Surrogate-model predictions

| Formula | Theory | Remark | W_sep [J m-2] |
|---|---|---|---|
| I41/amd Mo2N(100) on P63/mmc Li3P(10-10) | surrogate r2SCAN+rVV10 | this method failed a lab check: work of separation | 1.2 |
| HfRu (110) (Pm-3m) on Li2O (111) (Fm-3m) | surrogate r2SCAN+rVV10 | this method failed a lab check: work of separation | 1.1 |